Estimates, from a fitted model

Columns: ML-estimated volume per atom V₀ [Å³ per atom]; ML-estimated formation enthalpy [eV atom⁻¹]; ML-estimated Debye temperature [K]; ML-estimated Vickers hardness [GPa]; ML-estimated polycrystalline bulk modulus [GPa]
Cs2P4Mn3O14 (P4/n) is 15.27 -2.53 340 3.93 38.8
Tb2Ag6Si4S is 18.48 -0.41 280 3.53 93
K5Li2C6SClO5 is 17.57 -1.26 290 1.73 24.8
Al₂K₃O₆Sc (P2₁/c, no. 14) is 14.72 -2.99 490 5.01 80
K2CsInSb2 is 39.7 -0.54 150 1.35 17.2
Eu₂FKO₁₀Ti₄ is 12.60 -3.36 470 8.6 137
CoP₉H₃C₅O is 17.05 0.04 300 4.40 18.8
BH₈C₅Cl₂F₃ is 11.78 -0.60 220 1.08 8.0
Fe₂OZr₃ is 15.32 -1.09 360 9.6 160
KNdO₇Se₂ is 15.33 -1.89 300 2.85 47.6
Ba₃BiIO₈S₂ is 19.10 -2.24 240 2.48 46.5
Ca₃O₉Ru₂Yb is 12.12 -2.52 450 9.1 147
F₉K₂NaTi₂ is 14.75 -3.47 370 2.94 42.0
MoNa₂O₆S is 14.08 -1.92 330 2.30 32.6
Cl₁₈CuH₄Na₄O₂ is 22.1 -0.85 180 0.95 12.3
Na₁.₉₅K₀.₀₅LiYSi₆O₁₅ (Cmce, no. 64) is 12.78 -3.11 540 7.1 68
BaGe₂H₆S₈ is 19.90 -0.61 230 1.64 18.5
SbScSe₃ is 25.5 -1.05 210 1.45 38.2
BrCSc₂ is 17.11 -1.35 450 7.3 97
Er0.99Y0.01Ni4As2 (P42/mnm) is 13.97 -0.65 350 6.2 149
H₂₄Li₆MnNa₂O₃₆Te₆ is 9.52 -1.35 420 1.81 44.4
Gd₄K₂Li₂O₁₃Ta₂ is 13.63 -3.22 390 6.6 102
Tb5Al17Rh4Si6 is 17.74 -0.70 440 6.1 105
F₈NaO₆PSi₃ is 13.92 -3.05 370 3.83 25.6
Ge₂SnV is 17.90 -0.10 300 3.83 95
BaCoSi is 25.3 -0.46 210 4.31 27.6
CrO₄S₂Zn₃ is 14.69 -1.59 360 5.2 80
As₂BrClH₂In₆ (P2₁, no. 4) is 24.4 -0.30 160 1.67 28.3
Cl₅F₇I₁₂ORuSi (Pc, no. 7) is 30.0 -0.89 120 1.45 11.7
Nd₂O₉RbReSc₁₈ is 17.37 -1.94 400 6.0 105
F₂H₉NO₂Te₁₅ is 20.7 -0.25 160 1.20 21.3
Ca₃Fe₃Ge₂O₁₄Sb is 12.72 -2.26 390 6.4 106